compound, functional, remark, density [g/cm³]
glassy silicon strontium boron oxynitride (Si₀.₅₄Sr₀.₃₈B₀.₀₈O₀.₆₄₇N₀.₆₂₂), ML-r2SCAN+rVV10, a learned potential made the glass, 3.5
glassy Ge₀.₅₂Te₀.₃Se₀.₁₈, ML-r2SCAN+rVV10, a learned potential made the glass, 5.3
glassy La₀.₇Te₀.₂₄Si₀.₀₆O₁.₆₅, ML-r2SCAN+rVV10, a learned potential made the glass, 5.9
amorphous Zn71Ge29 oxynitride with 11% N, ML-r2SCAN+rVV10, a learned potential made the glass, 5.2
amorphous Si80Zr20 oxynitride with 33% N, ML-r2SCAN+rVV10, a learned potential made the glass, 3.2
glassy In₀.₄₈Zn₀.₂₄Zr₀.₂Ga₀.₀₈O₁.₄₈, ML-r2SCAN+rVV10, a learned potential made the glass, 6.2
glassy Al₀.₄₈Ta₀.₄₈Zr₀.₀₄O₂, ML-r2SCAN+rVV10, a learned potential made the glass, 6.0
melt-quenched amorphous Co₀.₈₂B₀.₀₉Y₀.₀₉, ML-DFT (r2SCAN), a learned potential made the glass, 7.9
glassy silicon lanthanum aluminum oxynitride (Si₀.₆₅La₀.₃₂Al₀.₀₃O₁.₄₄₃N₀.₂₅₅), ML-r2SCAN+rVV10, a learned potential made the glass, 4.0
amorphous Ti55Fe33Hf12 oxide, ML-r2SCAN+rVV10, a learned potential made the glass, 5.1
glassy Bi₀.₃₉Zr₀.₃₉Ti₀.₂₂O₁.₈, ML-r2SCAN+rVV10, a learned potential made the glass, 6.6
amorphous Si67B17Al8Cu8 oxide, ML-r2SCAN+rVV10, a learned potential made the glass, 2.3
glassy ZrTiOx (Zr:Ti = 96:4), ML-r2SCAN+rVV10, a learned potential made the glass, 5.5
melt-quenched amorphous Fe₀.₄₈La₀.₂₅W₀.₂₁Sr₀.₀₆, ML-DFT (r2SCAN), a learned potential made the glass, 8.4
glassy Si₀.₅₆Al₀.₃₄B₀.₁O₁.₇₈, ML-r2SCAN+rVV10, a learned potential made the glass, 2.4
glassy Te₀.₄₉As₀.₂₄S₀.₁₉Si₀.₀₈, ML-r2SCAN+rVV10, a learned potential made the glass, 4.6
glassy Se₀.₆₈Ge₀.₁₉S₀.₁₃, ML-r2SCAN+rVV10, a learned potential made the glass, 3.9
amorphous Hf61Al23Ti16 oxide, ML-r2SCAN+rVV10, a learned potential made the glass, 7.5
glassy NbPOx (Nb:P = 73:27), ML-r2SCAN+rVV10, a learned potential made the glass, 3.7
melt-quenched amorphous W₀.₆₂P₀.₂₄B₀.₁₄, ML-DFT (r2SCAN), a learned potential made the glass, 14.5
glassy hafnium silicon oxynitride (Hf₀.₉₅Si₀.₀₅O₁.₆₆N₀.₂₂₆), ML-r2SCAN+rVV10, a learned potential made the glass, 9.3
amorphous Si66Ba22Zr12 oxynitride with 22% N, ML-r2SCAN+rVV10, a learned potential made the glass, 3.7
glassy Si₀.₅₁Ga₀.₃₇W₀.₁₂O₁.₉₄, ML-r2SCAN+rVV10, a learned potential made the glass, 3.5
amorphous Ti32Zr28La22Zn18 oxide, ML-r2SCAN+rVV10, a learned potential made the glass, 5.3
amorphous Si42Co33B16Na9 oxide, ML-r2SCAN+rVV10, a learned potential made the glass, 2.9
glassy Fe₀.₄₂Y₀.₂₆N₀.₂₁In₀.₁₁, ML-DFT (r2SCAN), a learned potential made the glass, 6.1
melt-quenched amorphous Fe₀.₆₃Co₀.₂₇P₀.₁, ML-DFT (r2SCAN), a learned potential made the glass, 7.7
glassy Te₀.₈Ge₀.₁₃Sb₀.₀₇, ML-r2SCAN+rVV10, a learned potential made the glass, 5.6
glassy Ga₀.₅₅Te₀.₂₆La₀.₁₉, ML-r2SCAN+rVV10, a learned potential made the glass, 5.9
amorphous Ti72Pb28 oxide, ML-r2SCAN+rVV10, a learned potential made the glass, 5.5
glassy Se₀.₃₉As₀.₃₈Sb₀.₂₃, ML-r2SCAN+rVV10, a learned potential made the glass, 5.0
glassy La₀.₇₅Zn₀.₁₆Ga₀.₀₉O₁.₄₂, ML-r2SCAN+rVV10, a learned potential made the glass, 6.1